Compound, Space group, System, Theory, Result
CrCu3Bi4, P-3m1, (10-11) surface, ML-RPBE, RPBE ΔE_ads(*H) 0.37 eV
Ca3Bi3Te5Cl5O16, "C2/m, #12", -, ML-r2SCAN+rVV10, estimated bandgap energy 3.24 eV